Learned estimates of DFT results (not calculations):

Calculations on Bi1 N50 Ta29 (space group Amm2) with ML-r²SCAN yield an effective mass (holes) of 1.79 m0.
Calculations on Cs2 F4 O2 Os1 (space group C2/m) with ML-HSE06 yield an estimated bandgap energy of 3.11 eV.
Calculations on an Al_Ge center in ordered Ge0.4375Si0.5625 (space group Pm) with ML-HSE06 (remark: further charges may be stable) yield a donor level (+/0) above E_v of 0.01 eV.
Calculations on Fd-3m MgRh2O4(100) on top of F-43m AlP(100) with ML-r2SCAN+rVV10 with HSE06 band edges yield a valence band offset ΔE_v (positive if lower in AlP) of -0.39 eV.
With ML-r²SCAN, we obtain for Sc3Al5O12 (space group R-3) (remark: without LO-TO splitting) an ω_max(Γ) of 795 cm^-1.
Calculations on B dissolved in Au at 400 K with ML-r²SCAN yield a segregation free energy at grain boundaries (ΔF_seg) of -0.29 eV.
Calculations on AlTi3Mo2N3 (space group P4/mmm) with ML-PBEsol yield a heat of formation of -1.22 eV/atom.
With ML-r²SCAN, we obtain for the (112) facet of Hf5 O2 P13 Te8 (space group Cmcm) a vacuum work function of 4.83 eV.
With ML-r2SCAN+rVV10, we obtain for BeGaAsTe (space group I212121) an effective mass (holes) of 0.37 m0.
Calculations on an O_Bi center in Bi2 Hf2 Pd1 Ru1 (space group I-42d) (in the growth that favours it most) with ML-r2SCAN with HSE06 band edges (remark: further charges may be stable) yield a midgap formation energy of 5.41 eV.
Calculations on YB12 in contact with GaN(000-1) with ML-r2SCAN with HSE06 band edges (remark: this method failed a lab check) yield an electron barrier height of -0.08 eV.
Calculations on the (11-20) facet of As3 Si2 Ta1 (space group P-3m1) with ML-r²SCAN yield a surface energy γ of 0.79 J/m2.
With ML-r2SCAN+rVV10 with HSE06 band edges, we obtain for the ZrTe2–monolayer α-In2Se3 (octahedral In down) interface (remark: this method failed a lab check) an electron barrier height of -0.11 eV.
With ML-r²SCAN, we obtain for Ba5Al6 (space group Cmmm) an estimated bandgap energy of 0.00 eV.
Calculations on Hf1 Po4 Te1 (space group Cmcm) with ML-r²SCAN yield a heat of formation of -0.38 eV/atom.
With ML-r2SCAN+rVV10, we obtain for F12 Fr2 Ga1 K1 Mo2 (space group P1) an estimated bandgap energy of 2.47 eV.
With ML-r2SCAN with HSE06 band edges, we obtain for a Zr_Lu center in Lu1 O4 V1 (space group I4_1/a) (remark: further charges may be stable) a donor level (+/0) above E_v of 3.26 eV.
With ML-r²SCAN, we obtain for the Nb–Be antisite pair in Be5 Nb5 O17 (space group Pnnm) (charge: 0) a site-exchange energy for two neighboring atoms of 2.29 eV.
With ML-r2SCAN with HSE06 band edges, we obtain for a Ni_Zn center in Ag1 Al1 S4 Zn2 (space group I-42m) (remark: further charges may be stable) an acceptor level (0/-) above E_v of 2.24 eV.
Calculations on Rb3Li2YThTlF15 (space group P-1) with ML-r²SCAN yield an effective mass (holes) of 20.3 m0.
With ML-r2SCAN+rVV10, we obtain for Al4 O12 Ra3 (space group Im-3m) a compression modulus of 122 GPa.
With ML-r2SCAN with HSE06's shift, we obtain for a-Ga55Se27S9Te9 (remark: a learned potential made the glass; this method failed a lab check) an estimated optical band gap E_g from the Tauc plot of 1.18 eV.
With ML-r2SCAN+rVV10, we obtain for the Rh(100)–monolayer SnSe interface an unrelaxed interfacial cleavage energy of 3.11 J/m2.
Calculations on Cs2 Se1 Si1 Te2 (space group P-1) with ML-HSE06 yield an estimated bandgap energy of 2.56 eV.
Calculations on Mg1 Mn2 O10 P2 (space group P2_1/c) with ML-r²SCAN yield a static ε_r of 9.9.
Calculations on As1 O4 Sc1 (space group I4_1/amd) (at 300 K) with ML-r²SCAN yield a lattice thermal conductivity without isotope scattering of 9.6 W/(m·K).
Calculations on F4 K3 Tl1 (space group Amm2) with ML-HSE06 yield an estimated bandgap energy of 4.57 eV.
Calculations on β-AlGaO3/β-Al0.5In0.5GaO3 on β-Al0.75Ga1.25O3(001) with an ML model of a dielectric-dependent hybrid+SOC (remark: this method failed a lab check) yield a conduction band offset ΔE_c (positive if lower in β-AlGaO3) of -1.07 eV.
Calculations on the (112) surface of BaRh3Pd2 (space group Cmcm) with ML-r2SCAN+rVV10 yield a vacuum work function of 3.73 eV.
With ML-r²SCAN, we obtain for a neutral Al vacancy in ScAlN2 (space group Pmc21) (Al-rich) a formation energy of 8.44 eV.
With ML-r2SCAN, quasi-harmonic to first order, we obtain for Co4 Ir1 Rh1 (space group P4/mmm) a direction-averaged linear expansion coefficient α_L(300 K) computed with the r2SCAN functional of 8.8 ppm/K.
Calculations on amorphous SiO2/HfO2 with a mixed-oxide dipole layer (50% Nb, 50% Ta) with ML-r²SCAN (remark: a learned potential made the glass; this method failed a lab check; the HfO2 is largely crystalline) yield a ΔV_T of -0.224 V.